Crystal & Functional & Remark & Predicted E$_{gap}$ (incl. tail states) [eV] \\
\hline
non-crystalline (SiO$_{2}$)$_{0.658}$(Sc$_{2}$O$_{3}$)$_{0.188}$(Al$_{2}$O$_{3}$)$_{0.154}$ & ML-hybrid DFT (HSE06) & a learned potential made the glass & 5.59 \\